# Neural-network predictions for known or invented materials

## Rb3Ta(O2)4 [I-42m], at 300 K
ML-r2SCAN results
median speed (heat carriers): 1.7 km/s

## SrMgTi2Ge2O10 [P-1], at 300 K
ML-r2SCAN results
median speed (heat carriers): 3.1 km/s